ML-r2SCAN meta-GGA predicts that cubic CaScZnMo (F-43m) has a states at the Fermi level of 0.71 per eV per atom.

ML-r2SCAN meta-GGA gives orthorhombic K3Co2Sn3 (Cmcm) a states at the Fermi level of 0.398 per eV per atom.

ML-r2SCAN meta-GGA gives orthorhombic Zr2Mg2Ge (Cmmm) a states at the Fermi level of 0.496 per eV per atom.

ML-r2SCAN meta-GGA predicts that tetragonal LaP2 (I4/mcm) has a states at the Fermi level of 0.437 per eV per atom.

ML-r2SCAN meta-GGA predicts that Y2Cu3AuGa4 (P-4m2) has a states at the Fermi level of 0.425 per eV per atom.

ML-r2SCAN meta-GGA gives tetragonal CoRh5Mg2 (I4/mmm) a states at the Fermi level of 0.73 per eV per atom.

ML-r²SCAN+rVV10 gives triclinic Pd8ReSe15 (P1) a states at the Fermi level of 0.387 per eV per atom.

ML-r2SCAN meta-GGA gives orthorhombic Sc20Cu3Ge8Ir (Pbam) a states at the Fermi level of 0.506 per eV per atom.

ML-r2SCAN meta-GGA gives rhombohedral Nb3VMn8 (R3m) a states at the Fermi level of 0.83 per eV per atom.

ML-r2SCAN meta-GGA gives tetragonal BaNiRhAs2 (P4/nmm) a states at the Fermi level of 0.669 per eV per atom.

ML-r2SCAN meta-GGA predicts that orthorhombic Sr2In6Ag9 (F222) has a states at the Fermi level of 0.332 per eV per atom.

ML-r²SCAN+rVV10 predicts that hexagonal CrWTe4 (P-6m2) has a states at the Fermi level of 0.151 per eV per atom.

ML-r2SCAN meta-GGA predicts that hexagonal K3Ni5Pb (P63/mmc) has a states at the Fermi level of 0.644 per eV per atom.

ML-r2SCAN meta-GGA gives hexagonal YAl3 (P-6m2) a states at the Fermi level of 0.317 per eV per atom.

ML-r2SCAN meta-GGA predicts that cubic SnNiTaZn (F-43m) has a states at the Fermi level of 0.552 per eV per atom.

ML-r2SCAN meta-GGA predicts that BaLa2ScInN2 (Cmc21) has a states at the Fermi level of 0.386 per eV per atom.

ML-r2SCAN meta-GGA gives tetragonal Hf4Ti2VCo4Pd3 (P4/mbm) a states at the Fermi level of 0.522 per eV per atom.

ML-r2SCAN meta-GGA gives monoclinic In5Al6Sn (C2/m) a states at the Fermi level of 0.408 per eV per atom.

ML-r2SCAN meta-GGA gives SrYCo (Cm) a states at the Fermi level of 0.621 per eV per atom.

ML-r2SCAN meta-GGA gives Ti4MgPN2 (P-6m2) a states at the Fermi level of 0.444 per eV per atom.

ML-r2SCAN meta-GGA gives La2NiSb (P21/m) a states at the Fermi level of 0.596 per eV per atom.

ML-r2SCAN meta-GGA gives orthorhombic VZrPt2 (Amm2) a states at the Fermi level of 0.520 per eV per atom.

ML-r2SCAN meta-GGA predicts that rhombohedral La5Zr9Zn26Pd4 (R3m) has a states at the Fermi level of 0.542 per eV per atom.

ML-r2SCAN meta-GGA gives tetragonal MnCo5As2 (I4/mmm) a states at the Fermi level of 0.474 per eV per atom.